- Pb(111) deposited on HfSiO4(101): ML-r2SCAN+rVV10 (remark: this method failed a lab check) interfacial work of adhesion (bounded above by 2γ of the metal) 0.68 J m⁻²